Estimated by a model fitted to DFT

monoclinic HfO2 (P21/c), Ta substituting for Hf and Re occupying one Hf site side by side by ML-HSE06 -> complex binding energy for total charge -1 0.33 eV